Estimates only: a machine-learned model predicted what each named method would give, and no value below is a calculation or measurement. Some random noise has been added.

Method: estimated r²SCAN; property: segregation energy (best interface site versus semiconductor bulk, negative values favour pile-up); structure: phosphorus occupying one Si site in the interfacial region of HfGe/Si(110) (remark: an idealized interface); value: -1.4 eV.
For an extra zirconium atom between lattice sites in the interfacial region of YPt3/Ge(001) (remark: an idealized interface), the estimated r²SCAN segregation energy is -1.68 eV.
The estimated r²SCAN number for the best-site segregation energy (interface minus semiconductor interior) of a-Y0.6B0.4O1.5 on Si(001) with gallium on a host lattice site at the interface (remark: an idealized interface; a learned potential made the glass) is about 0.1 eV.
We consider the Re (hcp)/Si(111) heterointerface hosting substitutional carbon on the Si site (remark: an idealized interface), for which the estimated r²SCAN dopant segregation energy is about -1.1 eV.
The estimated r²SCAN data give the bulk-to-interface segregation energy for an interface between Pt7Cu and SiGe(110) containing an interstitial tungsten atom (remark: an idealized interface) as about -3.16 eV.
Note that the estimated r²SCAN dopant segregation energy (positive if the dopant prefers the semiconductor interior to every interface site) for the Y3Ge5/Si(111) heterointerface hosting the aluminum-on-Si substitution (remark: an idealized interface) is about -1.4 eV.
Question: For tin substituting for Si sitting between the a-Ga0.7La0.3O1.5 film and the Si(001) surface (remark: an idealized interface; a learned potential made the glass), what is the dopant segregation energy in estimated r²SCAN? Answer: about -0.1 eV.
The segregation energy (dopant energy at the best interface site minus that inside the semiconductor) obtained with estimated r²SCAN for one sodium atom in an interstitial position at an interface site in the MgIn/Si(001) stack (remark: an idealized interface) is -1.5 eV.
For reference, the estimated r²SCAN energy of segregation (dopant at the optimal interface site minus dopant in the semiconductor) for an extra oxygen atom between lattice sites at the YC2/Si(110) interface (remark: an idealized interface) is 0.2 eV.
For the zinc interstitial at the interface between Sb and Si(001) (remark: an idealized interface), the estimated r²SCAN interface segregation energy is -1.8 eV.
Property: segregation energy (minimum dopant energy over interface sites minus its energy within the semiconductor); system: the hydrogen interstitial where Cr3Si (A15) meets SiGe(110) (remark: an idealized interface); estimated r²SCAN value: -1.29 eV.
Estimated r²SCAN predicts the solute segregation energy (energy with the dopant at its preferred interface site less that with it in the semiconductor) for the Ru_i defect at the interface of Ge(110) with an overlayer of NbSi2 (CrSi2 type) (remark: an idealized interface) to be -3.3 eV.
The best-site segregation energy for the RhGe/Si(001) interface with a single zinc interstitial (remark: an idealized interface), according to estimated r²SCAN, is about -2.1 eV.
[estimated r²SCAN] The bulk-to-interface transfer energy (dopant energy at the best interface site minus that in the semiconductor) for La5Si3 on SiGe(001) with an interstitial cobalt atom at the interface (remark: an idealized interface) is -2.7 eV.
Applied to one platinum atom in an interstitial position at the TiSe/Si(001) interface (remark: an idealized interface), estimated r²SCAN gives the segregation energy (best interface site versus semiconductor bulk, negative values favour pile-up) as -2.4 eV.
Estimated r²SCAN puts the energy of segregation (dopant at the optimal interface site minus dopant in the semiconductor) for a single zinc interstitial sitting between the Be film and the Ge(111) surface (remark: an idealized interface) at -1.2 eV.
If you need the segregation energy (best interface site versus semiconductor bulk, negative values favour pile-up) for a single tantalum interstitial at an interface site in the Mg/Si(111) stack (remark: an idealized interface), estimated r²SCAN gives -0.6 eV.
